Machine-learning estimates, not calculations

Compound & Method & Remark & Result \\
\hline
MgAl2O4(110) [Fd-3m] with a Cr3Si(110) [Pm-3n] overlayer & ML-r²SCAN+rVV10 & this method failed a lab check: work of separation & work of separation per unit area 2.07 J/m² \\
SnTe(100) [Fm-3m] with a Cu2CdGeTe4(001) [I-42m] overlayer & ML-r²SCAN+rVV10 & - & work of separation per unit area 0.5 J/m² \\
CoAl(110) in contact with WC-terminated W2C(110) & ML-r²SCAN+rVV10 & this method has passed no lab check, and failed one on pairs that react & interface separation energy 3.8 J/m² \\
TiRe(111) [Pm-3m] with a Nb3Ge(111) [Pm-3n] overlayer & ML-r²SCAN+rVV10 & - & work of separation per unit area 6.42 J/m² \\
LaS(100) [Fm-3m] with a Pd3B(110) [Pnma] overlayer & ML-r²SCAN+rVV10 & - & work of separation per unit area 2.2 J/m² \\
P63/mmc Ru(0001) on Fm-3m PrH2(111) & ML-r²SCAN+rVV10 & - & work of separation per unit area 2.94 J/m² \\
P63/m Nb3S4(10-10) on Fm-3m Co2FeAl(110) & ML-r²SCAN+rVV10 & - & work of separation per unit area 1.98 J/m² \\
NdCd(100) [Pm-3m] with a ScPt(111) [Pm-3m] overlayer & ML-r²SCAN+rVV10 & - & work of separation per unit area 3.08 J/m² \\
P4/mmm Ba2Nb5O9(001) on Fm-3m PbF2(111) & ML-r²SCAN+rVV10 & this method failed a lab check: work of separation & work of separation per unit area 0.87 J/m² \\
YSi2(001) [I4_1/amd] with a PdGe(011) [Pnma] overlayer & ML-r²SCAN+rVV10 & - & work of separation per unit area 1.77 J/m² \\
HfO2(110) [Fm-3m] with an Ag(111) [Fm-3m] overlayer & ML-r²SCAN+rVV10 & this method failed a lab check: work of separation & work of separation per unit area 0.87 J/m² \\
P4/mmm PdHg(110) on Pm-3m Ti3AlC(100) & ML-r²SCAN+rVV10 & - & work of separation per unit area 2.58 J/m² \\